# A fitted model's guesses for real and hypothetical materials

According to ML-r2SCAN on a learned potential's paths, samarium diffusion via vacancies in hexagonal Sm2O3 [P-3m1] (ion charge: 3, path: the easiest) has an activation barrier for hopping of 2.60 eV.

According to ML-r2SCAN on a learned potential's paths, fluorine diffusing interstitially in CaScF5 [C2/c] (ion charge: -1, path: the easiest) has an activation barrier for hopping of 0.34 eV.

According to ML-HSE06 on a learned potential's paths, chlorine diffusion via vacancies in La5O4(SeO3)2Cl3 [Pna21] (ion charge: -1, path: the easiest) has an activation barrier for hopping of 0.58 eV.

According to ML-r2SCAN on a learned potential's paths, Ge migration by the interstitial mechanism in TiGe2 [Cmcm] (path: the easiest) has an activation barrier for hopping of 0.34 eV.

At the ML-HSE06 on a learned potential's paths level, strontium diffusion via vacancies in Sr3Mo2O9 [C2/c] (ion charge: 2, path: the easiest) shows an activation barrier for hopping of 0.93 eV.

At the ML-HSE06 on a learned potential's paths level, hydrogen diffusion via vacancies in H2Rh2 [P63/mmc] (ion charge: 1, path: the easiest) shows an activation barrier for hopping of 1.03 eV.

According to ML-HSE06 on a learned potential's paths, sulfur diffusion via vacancies in BePt3S4 [Pm] (ion charge: -2, path: the easiest) has an activation barrier for hopping of 1.97 eV.

At the ML-HSE06 on a learned potential's paths level, gallium diffusion via vacancies in Ga2O3 [R-3c] (ion charge: 3, path: the easiest) shows an activation barrier for hopping of 1.62 eV.